Estimated by a model fitted to DFT

Crystal & Functional & Remark & Result \\
\hline
P$\bar{3}$1c Ti$_6$O(0001) on P4/mmm TaRu(110) & ML-predicted r2SCAN+rVV10 & - & separation work 4.91 J/m² \\
titanium(0001) on a zinc metatitanate (0001) substrate & ML-predicted r2SCAN+rVV10 & this method failed a lab check: a work of adhesion's change between two substrates & ideal work of separation (W$_{sep}$) 2.41 J/m² \\
P-62m TaN(11-20) on P42/mnm ZnF2(101) & ML-predicted r2SCAN+rVV10 & this method failed a lab check: work of separation & separation work 1.52 J/m² \\
Pna2$_1$ magnesium silicon nitride (100) on P2$_1$/c hafnium oxide (10$\bar{1}$) & ML-predicted r2SCAN+rVV10 & - & separation work 2.42 J/m² \\
P6$_3$/mmc AuSn(10$\bar{1}$0) on P312 SrGeTeO$_6$(11$\bar{2}$0) & ML-predicted r2SCAN+rVV10 & this method failed a lab check: work of separation & separation work 1.55 J/m² \\
I4/mcm pentatantalum trisilicide (211) on I4/mmm La$_2$BiO$_2$(101) & ML-predicted r2SCAN+rVV10 & - & separation work 2.04 J/m² \\
Cmcm scandium monogermanide (010) on I4/mcm Pt$_3$Ge(101) & ML-predicted r2SCAN+rVV10 & - & separation work 3 J/m² \\
R-3m RbNdS2(10-14) on Fm-3m SrF2(110) & ML-predicted r2SCAN+rVV10 & - & separation work 0.74 J/m² \\